Ag<sub>6</sub>As<sub>4</sub>Sn<sub>6</sub>P<sub>12</sub>S (I-43m), temperature: 300
functional: ML-r2SCAN meta-GGA
isotropic average of the lattice thermal conductivity tensor at 300 K without isotopic disorder (phonon Boltzmann equation, r2SCAN meta-GGA): 0.59 W m⁻¹ K⁻¹

Ca3ScZr2As6 (C2/m), Ca migration by the vacancy mechanism, charge: 2, path: the easiest
functional: ML-r2SCAN+rVV10 on a learned potential's paths
barrier height for migration: 1.58 eV

Eu2PBr4Cl5 (P1), at 300 K
functional: ML-r2SCAN+rVV10
monoisotopic lattice thermal conductivity: 0.33 W m⁻¹ K⁻¹

non-crystalline Bi<sub>23</sub>Ge<sub>22</sub>Te<sub>55</sub>
functional: an ML model of a learned potential
density: 5.72 g cm⁻³

Eu<sub>3</sub>Cd<sub>5</sub>O<sub>12</sub> (R-3), (10-14)-oriented surface
functional: ML-r2SCAN meta-GGA
E<sub>vac</sub> − E<sub>F</sub>: 5.56 eV

non-crystalline Hf<sub>0.78</sub>Ga<sub>0.22</sub>O<sub>1.89</sub>
functional: ML-r2SCAN with HSE06's shift
remark: a learned potential made the glass; this method failed a lab check
estimated optical band gap E<sub>g</sub> from the Tauc plot: 5.30 eV

Zr3Cd2V4 (R-3m), (02-21) surface
functional: ML-r2SCAN meta-GGA
E<sub>vac</sub> − E<sub>F</sub>: 3.72 eV

Si3H7C2N15 (P1)
functional: ML-r2SCAN meta-GGA
clamped-ion dielectric permittivity ε(∞): 2.76

CsRb3Nb2AsSe15 (P-1)
functional: ML-r2SCAN+rVV10
ΔH<sub>f</sub>: -0.80 eV/atom

Sc<sub>4</sub>B (P6<sub>3</sub>/m)
functional: ML-r2SCAN meta-GGA
modulus of rigidity: 37.1 GPa

Cs<sub>10</sub>Ge<sub>4</sub>Te<sub>3</sub> (R3m)
functional: ML-r2SCAN+D4
bulk elastic modulus: 10.9 GPa

rhombohedral Ga<sub>2</sub>O<sub>3</sub>(0001)/LaFeO<sub>3</sub>(100)
functional: ML-r2SCAN+rVV10 with HSE06 band edges
VBO (Ga<sub>2</sub>O<sub>3</sub> relative to LaFeO<sub>3</sub>): -0.99 eV

junction between InP and Al<sub>0.0625</sub>Ga<sub>0.9375</sub>P<sub>0.6875</sub>Sb<sub>0.3125</sub>, coherently strained to (001)-oriented InP
functional: ML-HSE06 with spin–orbit coupling
remark: this method failed a lab check
VBO (InP relative to Al<sub>0.0625</sub>Ga<sub>0.9375</sub>P<sub>0.6875</sub>Sb<sub>0.3125</sub>): -0.68 eV

Ag<sub>3</sub>WAsSe<sub>3</sub> (R3m)
functional: ML-r2SCAN and r2SCAN+rVV10
static ε<sub>r</sub>: 6.6

La<sub>2</sub>YSn<sub>2</sub> (P4/mbm)
functional: ML-r2SCAN+rVV10
estimated band gap: 0.00 eV

ZrCl<sub>2</sub> in bilayer form
functional: ML-r2SCAN+rVV10
remark: this method failed a lab check
work of separation W<sub>sep</sub>: 0.251 J/m^2